Calculated results with some random noise added

{"compound": "wurtzite GaN", "space_group": "P63mc", "system": "Cd on Ga's site next to a vacancy of N", "method": "approximate HSE06", "pairing energy (energy cost of separating the pair) for neutral pair from neutral constituents [eV]": 4.26}